Neural-network predictions for possibly hypothetical materials (not calculations):

Al$_{0.3125}$In$_{0.6875}$As–In$_{0.1875}$Al$_{0.8125}$As$_{0.8125}$Sb$_{0.1875}$ heterointerface on GaSb(001) | ML-HSE06 + spin-orbit coupling (remark: this method failed a lab check) | hole barrier from the first layer into the second: -0.04 eV
Ga$_{0.0625}$Al$_{0.9375}$Sb–InAs heterointerface on GaAs(001) | ML-HSE06 + spin-orbit coupling (remark: this method failed a lab check) | hole barrier from the first layer into the second: 0.42 eV
Al0.375Ga0.625As0.9375P0.0625/Zn0.4375Cd0.5625S0.3125Te0.6875 on InAs(001) | ML-HSE06 + spin-orbit coupling (remark: this method failed a lab check) | hole barrier from the first layer into the second: 0.36 eV
Ga$_{0.4375}$In$_{0.5625}$As–In$_{0.875}$Al$_{0.125}$As$_{0.1875}$P$_{0.8125}$ heterointerface on AlAs$_{0.5}$Sb$_{0.5}$(001) | ML-HSE06 + spin-orbit coupling (remark: this method failed a lab check) | hole barrier from the first layer into the second: 0.38 eV
Hg$_{0.625}$Zn$_{0.0625}$Mg$_{0.3125}$S–MgSe heterointerface on ZnTe(001) | ML-HSE06 + spin-orbit coupling (remark: this method failed a lab check) | hole barrier from the first layer into the second: 0.57 eV
In$_{0.1875}$Al$_{0.8125}$As$_{0.625}$Sb$_{0.375}$–Ga$_{0.9375}$In$_{0.0625}$As heterointerface on InP(001) | ML-HSE06 + spin-orbit coupling (remark: this method failed a lab check) | hole barrier from the first layer into the second: -0.15 eV
Mg$_{0.5625}$Cd$_{0.4375}$Se–In$_{0.5}$Al$_{0.5}$As$_{0.5625}$Sb$_{0.4375}$ heterointerface on InP(001) | ML-HSE06 + spin-orbit coupling (remark: this method failed a lab check) | hole barrier from the first layer into the second: -1.64 eV
In$_{0.5}$Al$_{0.375}$Ga$_{0.125}$As–In$_{0.875}$Ga$_{0.125}$As$_{0.25}$P$_{0.75}$ heterointerface on InP(110) | ML-HSE06 + spin-orbit coupling (remark: this method failed a lab check) | hole barrier from the first layer into the second: 0.11 eV
ZnO–In$_{0.0625}$Al$_{0.6875}$Ga$_{0.25}$N heterointerface on Al$_{0.875}$Ga$_{0.125}$N(10−10) | ML-HSE06 + spin-orbit coupling (remark: this method failed a lab check) | hole barrier from the first layer into the second: 0.56 eV
In$_{0.8125}$Al$_{0.125}$Ga$_{0.0625}$As–Al$_{0.5}$Ga$_{0.5}$As$_{0.25}$Sb$_{0.75}$ heterointerface on Al$_{0.5625}$Ga$_{0.4375}$As$_{0.25}$Sb$_{0.75}$(001) | ML-HSE06 + spin-orbit coupling (remark: this method failed a lab check) | hole barrier from the first layer into the second: -0.36 eV
Ge–Si$_{0.6875}$Ge$_{0.28125}$Sn$_{0.03125}$ heterointerface on Si$_{0.955}$Ge$_{0.045}$(110) | ML-HSE06 + spin-orbit coupling (remark: this method failed a lab check) | hole barrier from the first layer into the second: 0.66 eV
GaAs0.375P0.625/AlAs0.4375P0.5Sb0.0625 on InP(001) | ML-HSE06 + spin-orbit coupling (remark: this method failed a lab check) | hole barrier from the first layer into the second: 0.42 eV